Machine-learning estimates, not calculations

Formula; System; Method; Result
4H-SiC; interstitially diffusing Nb [0]; ML-HSE06; migration barrier 2.36 eV
baddeleyite-type HfO2; boron substituting for hafnium paired with interstitial nitrogen; estimated HSE06; pair binding energy at total charge +2 3.41 eV